Predictions of a model fitted to DFT for materials that may not exist (not calculations)

When NH4SrF3 (Pna21) is calculated with ML-r²SCAN, the ΔEf is -2.0 eV per atom.

We ran ML-r²SCAN+rVV10 on C7H6CuN4 (Cmcm, orthorhombic) and found that its effective mass of a hole (m*h) is 8 m_e.

When ScGa2 (P63/mmc, hexagonal) is calculated with ML-r²SCAN, the electron-phonon resistivity at 300 K is 32 μΩ·cm.

When an amorphous SiO2/HfO2 gate stack with 75% Sn–25% Dy oxide dipole layer is calculated with ML-r²SCAN (remark: a learned potential made the glass; this method failed a lab check; the HfO2 is largely crystalline), the ΔVT is -0.10 V.

When a-Ti0.62Zr0.23La0.15Ox is calculated with ML-r²SCAN+rVV10 (remark: a learned potential made the glass), the Young's modulus is 118 GPa.

We ran ML-r²SCAN on the (10-10) facet of Ca3HfZr2O9 (P-3m1, trigonal) and found that its VBM depth below vacuum is 5.8 eV.

When the (110) facet of niobium monoarsenide (I41md, tetragonal) is calculated with ML-GGA-PBEsol, the work function is 4.0 eV.

We ran ML-r²SCAN+rVV10 on orthorhombic GeSe(001) on top of trigonal La2O2Se(01-11) (remark: this method failed a lab check) and found that its separation work is 0.5 J/m².